Estimates only: a machine-learned model predicted what each named method would give, and no value below is a calculation or measurement. Some random noise has been added.

For a system consisting of Ta2C(01-11) covered first with 6.7e14 atoms/cm² of Mn and then with Hf(0001) (remark: not checked against measurements), the estimated DFT-r2SCAN film-substrate work of separation (including relaxation, with the impurity remaining on the surface where it is more stable) is 4.3 J/m2.
Going by estimated DFT-HSE06, the E_bind for neutral pair from neutral constituents (> 0 is attractive) for a Zr–Ru defect pair (Zr_{Ti}–Ru_{i}) in rutile (TiO2) should be about 0.5 eV.
Entry for Hf-ended SrHfO3(101) covered first with 13.6 atoms/nm² of Zr and then with TiAl(101) (remark: not checked against measurements): estimated DFT-r2SCAN work of separation (relaxed, with the impurity staying on whichever surface gives the lower energy) = 1.78 J/m2.
If you need the relaxed adhesion energy (work per area to split the interface, minimized over which surface keeps the impurity) for the Rh(111)/Pt-ended PtCoO2(0001) interface after the addition of 6.3 C atoms per square nanometre (remark: not checked against measurements), estimated DFT-r2SCAN gives about 4.26 J/m2.
With the estimated DFT-HSE06 functional, the pair binding energy for the nearest-neighbour configuration of the Cd_W substitutional defect and substitutional Ti on the W site in ML WSe2 (remark: all defects neutral) works out to 1.52 eV.
Estimated DFT-r2SCAN predicts the segregation energy (final minus initial energy as the dopant leaves the semiconductor interior for the best interface site) for Fe at an interstitial site at the interface between Rh2Ge and Ge(111) (remark: an idealized interface) to be -1.9 eV.
Going by estimated DFT-HSE06, the binding energy (neutral defects, > 0 is attractive) for a Mn_i-Pd_Si pair in sinoite (disilicon dinitride oxide) should be 6.14 eV.
In the case of the interface between Au(001) and Pd2Si(11-21) containing 4.7e14 atoms/cm² of N (remark: this method has passed no lab check, and failed one on pairs that react), the relaxed interfacial work of separation from estimated r²SCAN+rVV10 is about 1.87 J/m2.
Evaluating the pair binding energy for neutral defects (energy released on pairing) for a nearest-neighbor S$_{\mathrm{Ge}}$–Sb$_{\mathrm{Ge}}$ pair in zinc-blende SiGe (F$\bar{4}$3m, cubic, ordered alloy structure) with estimated DFT-HSE06 gives 0.8 eV.
